compound  symmetry  system  method  remark  result
ErNaO₂(101) slab  No. 60  from the bulk band edges  ML-DFT-r2SCAN  4f levels left out  ionisation energy 4.8 eV
Li12Zn4Br5Cl15  P21  -  ML-r2SCAN+rVV10  without LO-TO splitting  highest optical phonon frequency at Γ 429 cm⁻¹
Cd₃SeTe₂  No. 9  -  ML-r2SCAN+rVV10  without LO-TO splitting  highest optical phonon frequency at Γ 180 cm⁻¹
amorphous P–O–N (32.9 at.% P, 36.9 at.% O and 30.2 at.% N)  -  -  ML-r2SCAN with HSE06's shift  a learned potential made the glass; this method failed a lab check  predicted Tauc optical gap 5.5 eV
amorphous GaSiSe (atomic ratio Ga:Si:Se = 38:44:18)  -  -  ML-r2SCAN+rVV10  a learned potential made the glass  formation energy per atom -0.1 eV/atom
Na₂S(110) (Fm-3m)/TiO₂(110) (P4₂/mnm) stack  -  -  ML-r2SCAN+rVV10 with HSE06 band edges  -  hole barrier from Na₂S into TiO₂ 1.3 eV
amorphous SnAsSe (atomic ratio Sn:As:Se = 7:38:55)  -  -  ML-r2SCAN with HSE06's shift  a learned potential made the glass; this method failed a lab check  predicted Tauc optical gap 1.4 eV
amorphous In₂₁.₄Sc₈.₆Zn₅.₈Ga₅.₃O₅₈.₈  -  -  ML-r2SCAN+rVV10  a learned potential made the glass  volumetric mass density 5.9 g cm⁻³
ruthenium diboride-structured RuB₂(210) with an Al₃Sc(111) overlayer  -  -  ML-r2SCAN+rVV10  this method failed a lab check  interfacial cleavage energy 3.0 J/m²
a-SiO₂/a-HfO₂ heterostructure with a ternary oxide interlayer of 75 cation% W and 25 cation% Gd  -  -  ML-DFT-r2SCAN  a learned potential made the glass; this method failed a lab check; the HfO2 is largely crystalline  threshold voltage shift ΔV_th -0.22 V
Ge₃O₂₄Pt₈Zr  No. 136  -  ML-DFT-r2SCAN  -  high-frequency dielectric constant 7.6
O₁₄SnTi₃Y₄(10-14) slab  No. 166  -  ML-DFT-r2SCAN  -  surface energy 1.4 J/m²
CoSi₂(110) (Fm-3m)/AlInN₂(010) (Pmc2₁) [wurtzite (10-10)] interface  -  -  ML-r2SCAN+rVV10 with HSE06 band edges  this method failed a lab check  n-type SBH 0.5 eV
BiGaO₈P₂  No. 15  -  ML-DFT-r2SCAN  -  enthalpy of formation -2.2 eV/atom
Cs₂GeOSSe  No. 12  -  ML-DFT-HSE06  -  low-frequency dielectric constant 7
HPb₂Se₄U  No. 143  temperature: 300  ML-DFT-r2SCAN  -  κ_L (avg., isotopically pure, 300 K, r2SCAN-BTE) 0.7 W/(m·K)
chalcopyrite BeGeP₂  -  Ge_P defect  ML-DFT-HSE06  further charges may be stable  (1+/0) thermodynamic transition level above the valence band edge 0.1 eV
LiMnO₄V  No. 63  -  ML-DFT-r2SCAN  -  electronic part of the relative permittivity at the r²SCAN level 4.3
Sr2MgBiSb  Cmc21  Ni on Mg's site, in the growth that favours it most  ML-r2SCAN+rVV10 with HSE06 band edges  further charges may be stable  defect formation enthalpy with the Fermi energy at midgap 1.6 eV
a-Sn₀.₈Lu₀.₂O₁.₃₈N₀.₃₅/Si interface  -  -  ML-r2SCAN with hybrid band edges  a learned potential made the glass; this method failed a lab check  electron barrier height -0.7 eV
O₁₂Ta₃VZr  No. 148  -  ML-DFT-r2SCAN  -  predicted VBM–CBM gap 2.7 eV
a-HfO₂–crystalline Ta₃NbC₄ interface, interfacial oxygen 4.5 nm⁻²  -  -  ML-DFT-r2SCAN  a learned potential made the glass  work of adhesion W_ad for rigid separation 3.3 J/m²
AsHfLaO₆(11-22) slab  No. 149  from the bulk band edges  ML-r2SCAN+rVV10  -  ionisation energy 7.2 eV
Rb₂Te(111) (Fm-3m)/BiScO₃(010) (Cc) interface  -  -  ML-r2SCAN+rVV10  this method failed a lab check  work of separation (WoS) 0.5 J/m²
amorphous Lu₁₉Sn₁₇.₅O₆₃.₅  -  -  ML-r2SCAN+rVV10  a learned potential made the glass  modulus of elasticity 122 GPa
Cl₆KNa₂Sc  No. 225  -  ML-DFT-HSE06  -  predicted VBM–CBM gap 5.7 eV
Pt(111) (Fm-3m)/NdPO₄(010) (P2₁/c) interface  -  -  ML-r2SCAN+rVV10 with HSE06 band edges  this method failed a lab check; 4f levels left out  n-type SBH 4.3 eV
interface of Al₀.₁₂₅Ga₀.₈₇₅As₀.₈₇₅Sb₀.₁₂₅ with Ga₀.₆₂₅In₀.₃₇₅As, coherently strained to (110)-oriented GaAs  -  -  ML-HSE06 with spin–orbit coupling  this method failed a lab check  electron barrier from Al₀.₁₂₅Ga₀.₈₇₅As₀.₈₇₅Sb₀.₁₂₅ into In₀.₃₇₅Ga₀.₆₂₅As -0.4 eV
amorphous GeTeS (atomic ratio Ge:Te:S = 29:22:49)  -  -  ML-r2SCAN+rVV10  a learned potential made the glass  volumetric mass density 3.6 g cm⁻³
SSb₂Sc₃(010) slab  No. 71  -  ML-DFT-PBEsol  -  surface energy 0.6 J/m²
CuO₁₄Se₂Te₂Y₂  No. 2  neutral V_Se defect, in the selenium-rich limit  ML-DFT-r2SCAN  -  formation energy 5.4 eV
a-SiO₂/a-HfO₂ heterostructure with a ternary oxide interlayer of 75 cation% Na and 25 cation% Gd  -  -  ML-DFT-r2SCAN  a learned potential made the glass; this method failed a lab check; the HfO2 is largely crystalline  threshold voltage shift ΔV_th -1.35 V